{"formula": "CaPb2O2Cl2", "sg": "Pnma", "xc": "ML-HSE06", "predicted energy band gap [eV]": 3.87}
{"formula": "Be2TeO3", "sg": "P3m1", "xc": "ML-GW (G₀W₀@r²SCAN)", "predicted energy band gap [eV]": 2.04}
{"formula": "Ag16Ba7SnS32", "sg": "#82", "xc": "ML-HSE06", "predicted energy band gap [eV]": 0.57}
{"formula": "YIr2SiAs", "sg": "#107", "xc": "ML-HSE06", "predicted energy band gap [eV]": 0.00}
{"formula": "Ca5Nb4O15", "sg": "#150", "xc": "ML-DD-RSH-CAM with spin-orbit coupling", "predicted energy band gap [eV]": 5.72}
{"formula": "Rb3CdCr2Cl9", "sg": "#164", "xc": "ML-HSE06", "predicted energy band gap [eV]": 0.00}
{"formula": "CuPbF6", "sg": "#2", "xc": "ML-HSE06", "predicted energy band gap [eV]": 3.08}
{"formula": "Zn4TeSe2S", "sg": "#121", "xc": "ML-HSE06", "predicted energy band gap [eV]": 2.37}
{"formula": "B5Bi2Th3FeO8Mn", "sg": "#99", "xc": "ML-HSE06", "predicted energy band gap [eV]": 0.00}
{"formula": "NaScTi2O6", "sg": "#146", "xc": "ML-HSE06", "predicted energy band gap [eV]": 5.03}
{"formula": "KHSi2O5", "sg": "#62", "xc": "ML-DD-RSH-CAM with spin-orbit coupling", "predicted energy band gap [eV]": 10.02}
{"formula": "double perovskite NiMnIn2O6", "xc": "ML-HSE06", "predicted energy band gap [eV]": 2.75}
{"formula": "BaSrVF6", "sg": "#163", "xc": "ML-HSE06", "predicted energy band gap [eV]": 3.17}
{"formula": "La16C7AsS8", "sg": "#2", "xc": "ML-HSE06", "predicted energy band gap [eV]": 0.00}
{"formula": "GeAs2Se4", "sg": "#8", "xc": "ML-HSE06", "predicted energy band gap [eV]": 0.74}
{"formula": "SbO(AsO4)", "sg": "#70", "xc": "ML-HSE06", "predicted energy band gap [eV]": 3.82}